Approximate values: calculated results with some random noise added.

The predicted ΔE (interstitial in In₀.₅Ga₀.₅P interior minus main interface site) for In₀.₅Ga₀.₅P on GaAs(001) with H incorporated interstitially at the interface (1.56×10¹⁴ per cm²), using approximate r²SCAN, is -0.08 eV.
Based on approximate r²SCAN, the total energy with the impurity replacing In in the fourth atomic layer of In₀.₅Ga₀.₅P minus that with it at the main interface site for iron incorporated on aluminum, gallium or indium sites at the interface between In₀.₅Al₀.₅P and the In₀.₅Ga₀.₅P(001) substrate (1.55×10¹⁴ per cm²) is estimated at 0.08 eV.
Method: approximate HSE; property: energy of the substitutional solute deep inside the Ge region, relative to the primary interface site; structure: Sn in place of Ge at the interface of GaAs on Ge(110) (1.46×10¹⁴ per cm²); value: about 0.10 eV.
Approximate r²SCAN puts the ΔE (interstitial in GaN interior minus main interface site) for Al₀.₂₅Ga₀.₇₅N on GaN(0001) with Cl incorporated interstitially at the interface (2.85×10¹⁴ per cm²) (remark: a nearly equal site gives another shift) at 0.1 eV.
Method: approximate r²SCAN; property: total energy with the impurity replacing Ge in the first atomic layer of Si₀.₂₅Ge₀.₇₅ minus that with it at the main interface site; structure: the Ge/Si₀.₂₅Ge₀.₇₅(001) heterojunction with an interfacial Ge or Si atom replaced by Ga (1.59×10¹⁴ per cm²) (remark: the alloy is an ordered stand-in); value: 0.07 eV.
The approximate r²SCAN value of the energy of the substitutional solute deep inside the Si region, relative to the primary interface site for sulfur occupying Ge or Si lattice sites at the interface of germanium on (111)-oriented silicon (1.95×10¹⁴ per cm²) is 0.01 eV.
As for Ge in place of Ga or In at the interface of In0.5Ga0.5As on InP(001) (1.43×10¹⁴ per cm²), the relative energy ΔE (substituting for In in InP atomic layer 7, main interface site = 0) with approximate r²SCAN comes out at about 0.13 eV.
When iron substituted for gallium or indium at the interface between In₀.₂₅Ga₀.₇₅N and the GaN(0001) substrate (2.85×10¹⁴ per cm²) (remark: a nearly equal site gives another shift) is treated with approximate HSE, the energy difference ΔE (Ga site in the bulk-like region of GaN minus main interfacial site) is about 0.1 eV.
The approximate r²SCAN data give the energy of the substitutional solute deep inside the Ge region, relative to the primary interface site for substitutional Bi on the Ge site at the GaAs/Ge(001) interface (1.55×10¹⁴ per cm²) as 0.13 eV.
Turning to B in place of Ge or Si at the interface of Si0.5Ge0.5 on Si(110) (1.19×10¹⁴ per cm²) (remark: the alloy is an ordered stand-in), the approximate r²SCAN energy on the substitutional site in the fifth atomic layer of Si relative to the main interface site amounts to about 0.24 eV.
In this work, the energy of the substitutional solute deep inside the Ge region, relative to the primary interface site for substitutional Tl on the Ge site at the GaAs/Ge(110) interface (1.46×10¹⁴ per cm²) at the approximate HSE level is 0.16 eV.
The approximate HSE functional places the ΔE (interface interstitial minus main interface site) for an interstitial copper impurity at the film-substrate interface of Si₀.₅Ge₀.₅ on Ge(001) (1.55×10¹⁴ per cm²) (remark: another sort of site lies lower; the alloy is an ordered stand-in) at 0.00 eV.
The approximate r²SCAN prediction for the ΔE (interface interstitial minus main interface site) of interstitial fluorine at the interface of germanium grown on (110)-oriented silicon (1.59×10¹⁴ per cm²) is about -0.02 eV.
For beryllium occupying Ge or Si lattice sites at the interface of germanium on (001)-oriented silicon (1.69×10¹⁴ per cm²), the energy change on moving the impurity from the main interface site to a substitutional site in the second atomic layer of Ge expected from approximate HSE is 0.0 eV.
